ML estimates (not simulated directly)

Q: What does ML-r²SCAN give for the (Ge_N + N_Ge) defect complex in BeGeN$_{2}$ (P3) (charge: 0)?
A: The close anti-site pair energy is 8.7 eV.

Q: What does ML-r2SCAN with HSE06 band edges give for LaPt$_{2}$/AlGaAs$_{2}$ (110) (remark: this method failed a lab check)?
A: The Φ$_{Bn}$ is 0.9 eV.

Q: What does ML-r²SCAN give for the (101) surface plane of In$_{2}$Ra$_{3}$O$_{5}$F$_{2}$ (I4/mmm)?
A: The surface formation energy is 0.7 J m⁻².

Task: estimate the ML-r2SCAN+rVV10 with HSE06 band edges result for a film of cubic La (100) on hexagonal YCuO$_{2}$ (10$\bar{1}$0) (remark: this method failed a lab check).
Answer: Φ$_{Bn}$ 1.1 eV

Task: estimate the ML-r²SCAN result for amorphous Fe-B-W (20 at.% B and 18 at.% W, balance Fe) (remark: a learned potential made the glass).
Answer: volumetric mass density 10.3 g/cm3

Q: What does ML-HSE06 with spin–orbit coupling give for In0.8125Al0.1875As0.875P0.125/GaAs0.625Sb0.375 on GaAs(001) (remark: this method failed a lab check)?
A: The valence-band offset (In$_{0.8125}$Al$_{0.1875}$As$_{0.875}$P$_{0.125}$ minus GaAs$_{0.625}$Sb$_{0.375}$) is -0.4 eV.

Task: estimate the ML-r2SCAN+rVV10 result for Pnma IrGe(001) on Cmcm Sr3Sn2O7(100) (remark: this method failed a lab check).
Answer: work of interfacial separation 1.2 J m⁻²

Task: estimate the ML model of a dielectric-dependent hybrid with spin–orbit coupling result for β-Al0.5In0.5GaO3/β-Al0.5Ga1.5O3 on β-In0.25Ga1.75O3(001) (remark: this method failed a lab check).
Answer: conduction-band offset (β-Al$_{0.5}$Ga$_{1.5}$O$_{3}$ minus β-Al$_{0.5}$In$_{0.5}$GaO$_{3}$) 0.3 eV

Q: What does ML-r²SCAN give for the (100) surface plane of Ga$_{2}$PdMg$_{8}$ (C2/m)?
A: The WF is 3.5 eV.

Q: What does ML-r2SCAN with HSE06 band edges give for Mg2Y on 4H-SiC(0001) (remark: this method failed a lab check)?
A: The Φ$_{Bn}$ is 1.2 eV.

Task: estimate the ML model of the study of a defect (r2SCAN, against HSE06's band edges, with one trapped carrier's self-interaction removed) result for Ag on Al's site in BiAlO3 (R3c) (remark: further charges may be stable).
Answer: defect formation enthalpy at mid-gap E$_{F}$ under the growth conditions most favourable to the defect 2.1 eV

Task: estimate the ML-r²SCAN result for Mn$_{3}$WHf$_{2}$ (R$\bar{3}$m).
Answer: plasma energy ħω_p 3.4 eV

Q: What does ML-r2SCAN+rVV10 give for BaTe$_{3}$S$_{4}$ (P$\bar{1}$)?
A: The G-modulus is 10 GPa.

Task: estimate the ML-r²SCAN result for RhSr$_{2}$S$_{3}$F (Pnma).
Answer: formation energy from the elements -2.1 eV per atom

Task: estimate the ML-r²SCAN result for GaRuZnTi (F$\bar{4}$3m).
Answer: plasma energy ħω_p 3.9 eV

Task: estimate the ML-r2SCAN with HSE06 band edges result for Nb on Al's site in YAlGa2B2N6 (Pm) (remark: further charges may be stable).
Answer: (0/+) CTL above the VBM 2.9 eV

Task: estimate the ML-r²SCAN result for TaNi$_{3}$/H-terminated diamond (001).
Answer: specific interfacial energy 2.6 J m⁻²

Q: What does ML-r²SCAN give for the (101) surface plane of SbAu (P4/mmm)?
A: The WF is 4.6 eV.

Task: estimate the ML-RPBE result for the (104) surface plane of Zn$_{4}$Ag$_{3}$PdSr$_{2}$ (P$\bar{4}$m2).
Answer: E$_{ads}$ of CO (RPBE) -0.6 eV

Task: estimate the ML-r²SCAN result for Hg$_{2}$Ba$_{5}$C (I4/mmm).
Answer: plasma energy ħω_p 2.2 eV

Q: What does ML-r2SCAN with HSE06 band edges give for TiCu$_{2}$Al/CdZnTe$_{2}$ (110) (remark: this method failed a lab check)?
A: The Φ$_{Bn}$ is 0.4 eV.

Q: What does ML-r2SCAN with HSE06 band edges give for copper on the gallium site (Cu$_{Ga}$) in ordered Sc$_{0.125}$Ga$_{0.875}$N (Cm) (remark: further charges may be stable)?
A: The (−/0) CTL above the VBM is 1.7 eV.

Task: estimate the ML-r²SCAN result for ScCr5Mn6 (Cmmm).
Answer: plasma energy ħω_p 4.0 eV

Q: What does ML-GGA-PBEsol give for Pd$_{20}$Ag$_{5}$S$_{3}$O$_{2}$ (Imm2)?
A: The G-modulus is 37 GPa.